Surrogate-model predictions for real and hypothetical materials (not simulated directly).

ML-DFT (r2SCAN) run on Bi7Ru3O18 (space group Cm), at 300 K finished: median mean free path of heat-carrying phonons = 14.7 nm
ML-DFT (r2SCAN) run on GdNbO4 (space group I41/a), at 300 K finished: median mean free path of heat-carrying phonons = 10.7 nm
ML-DFT (r2SCAN) run on Se₃TeZn₄ (space group P-43m), at 300 K finished: median mean free path of heat-carrying phonons = 159 nm
ML-r²SCAN+rVV10 run on BaCuSbSeTe₂ (space group Cmcm), at 300 K finished: median mean free path of heat-carrying phonons = 8.3 nm
ML-DFT (r2SCAN) run on B₂O₆SiSr (space group R-3), at 300 K finished: median mean free path of heat-carrying phonons = 30.1 nm
ML-DFT (r2SCAN) run on GeLaO₆Sb (space group P312), at 300 K finished: median mean free path of heat-carrying phonons = 29.4 nm
ML-r²SCAN+rVV10 run on In₂Mg₂S₅ (space group P-3m1), at 300 K finished: median mean free path of heat-carrying phonons = 31.7 nm
ML-r²SCAN+rVV10 run on Be2Sn2SbAs3 (space group C2), at 300 K finished: median mean free path of heat-carrying phonons = 270 nm
ML-DFT (r2SCAN) run on AlGaS3 (space group P61), at 300 K finished: median mean free path of heat-carrying phonons = 136 nm
ML-r²SCAN+U run on F₆PbSr (space group R-3), at 300 K finished: median mean free path of heat-carrying phonons = 4.1 nm
ML-r²SCAN+rVV10 run on Be₂MgO₄Zn (space group I-42m), at 300 K finished: median mean free path of heat-carrying phonons = 83 nm
ML-DFT (r2SCAN) run on Cu₃O₂S₂Ta (space group Cmm2), at 300 K finished: median mean free path of heat-carrying phonons = 17.5 nm
ML-DFT (r2SCAN) run on AgBi2SbO6 (space group R3), at 300 K finished: median mean free path of heat-carrying phonons = 13.5 nm
ML-DFT (r2SCAN) run on BaCuInS₃ (space group Pna2₁), at 300 K finished: median mean free path of heat-carrying phonons = 29.1 nm
ML-r²SCAN+U run on Cs₂O₄RuSr (space group Cmc2₁), at 300 K finished: median mean free path of heat-carrying phonons = 11.2 nm
ML-DFT (r2SCAN) run on P₂Rb₄S₆ (space group C2/m), at 300 K finished: median mean free path of heat-carrying phonons = 12.1 nm
ML-r²SCAN+U run on Ba₃NiO₆Pt (space group R-3c), at 300 K finished: median mean free path of heat-carrying phonons = 23.3 nm
ML-r²SCAN+U run on Cr₃In₂O₁₂ (space group R-3), at 300 K finished: median mean free path of heat-carrying phonons = 7.9 nm
ML-DFT (r2SCAN) run on AgGaSeO (space group I212121), at 300 K finished: median mean free path of heat-carrying phonons = 1.95 nm
ML-DFT (r2SCAN) run on ScNbIr2Pb2 (space group Pmn21), at 300 K finished: median mean free path of heat-carrying phonons = 71 nm
ML-DFT (r2SCAN) run on BaHo2O4 (space group Pnma), at 300 K finished: median mean free path of heat-carrying phonons = 39 nm
ML-r²SCAN+U run on MnO₆PtTi (space group P2₁), at 300 K finished: median mean free path of heat-carrying phonons = 79 nm
ML-DFT (r2SCAN) run on Gd₂MgO₆Sn (space group P2₁/c), at 300 K finished: median mean free path of heat-carrying phonons = 62 nm
ML-DFT (r2SCAN) run on B₂O₆SnZn (space group R-3), at 300 K finished: median mean free path of heat-carrying phonons = 42 nm
ML-DFT (r2SCAN) run on B₂₀Li₉Na₃O₄₀Sn₄ (space group C2/m), at 300 K finished: median mean free path of heat-carrying phonons = 16.6 nm
ML-r²SCAN+rVV10 run on palladium(II) sulfite (space group P2₁/m), at 300 K finished: median mean free path of heat-carrying phonons = 22.8 nm
ML-r²SCAN+U run on Mg₂Nb₂NiS₈ (space group C2/c), at 300 K finished: median mean free path of heat-carrying phonons = 33.5 nm
ML-r²SCAN+U run on O₃VZn (space group Cmcm), at 300 K finished: median mean free path of heat-carrying phonons = 43 nm
ML-r²SCAN+rVV10 run on AsGePSn (space group P3m1), at 300 K finished: median mean free path of heat-carrying phonons = 142 nm
ML-r²SCAN+rVV10 run on AuPS₂ (space group Pm), at 300 K finished: median mean free path of heat-carrying phonons = 27.9 nm
ML-r²SCAN+rVV10 run on AgAsS (space group P-3m1), at 300 K finished: median mean free path of heat-carrying phonons = 6.0 nm
ML-DFT (r2SCAN) run on OSbYZn (space group P4/nmm), at 300 K finished: median mean free path of heat-carrying phonons = 6.8 nm